ML-r2SCAN predicts that AuPb2 on Si(110) has an interfacial energy per unit area (γ<sub>int</sub>) of 0.78 J m⁻².
ML-r²SCAN+rVV10 with HSE06 band edges gives the trigonal PtSe<sub>2</sub> (0001)/hexagonal MoS<sub>2</sub> (0001) interface (remark: this method failed a lab check) an n-type barrier height of 0.67 eV.